Crystal & Symmetry & System & Method & Ionization energy [eV] \\
\hline
zinc orthotitanate (Zn$_{2}$TiO$_{4}$) & Fd$\bar{3}$m & (100) slab, from the bulk band edges & ML-HSE06 hybrid DFT & 8.21 \\
CaY$_{2}$HfTe$_{6}$ (20$\bar{3}$) surface & C2/m & from the bulk band edges & ML-HSE06 hybrid DFT & 5.28 \\
BaBi$_{2}$S$_{4}$ (001) surface & Pnma & from the bulk band edges & ML-r2SCAN meta-GGA & 5.70 \\
Mo$_{2}$O$_{5}$(TeO$_{3}$) & P2$_{1}$ & (101) slab, from the bulk band edges & ML-r2SCAN+rVV10 & 8.27 \\
RbBaCaH$_{3}$S (103) surface & P4/nmm & from the bulk band edges & ML-HSE06 hybrid DFT & 4.61 \\
RhBS$_{3}$ (0001) surface & R$\bar{3}$c & from the bulk band edges & ML-r2SCAN meta-GGA & 6.27 \\
AcCdPO (100) surface & P4/nmm & from the bulk band edges & ML-HSE06 hybrid DFT & 4.02 \\
Lu$_{6}$NiPd$_{2}$O$_{12}$ (111) surface & C2 & from the bulk band edges & ML-HSE06 hybrid DFT & 5.82 \\
diarsenic trisulfide (As$_{2}$S$_{3}$) & R$\bar{3}$m & (0001) slab, from the bulk band edges & ML-HSE06 hybrid DFT & 5.90 \\
Y$_{3}$InS$_{6}$ (10$\bar{1}$2) surface & P6$_{3}$/mmc & from the bulk band edges & ML-r2SCAN meta-GGA & 6.19 \\
MgO2 & P-3m1 & (0001) surface, from the bulk band edges & ML-r2SCAN+U+rVV10 & 7.30 \\
BaCuSn$_{2}$O$_{6}$ (10$\bar{1}$) surface & Pm & from the bulk band edges & ML-HSE06 hybrid DFT & 6.36 \\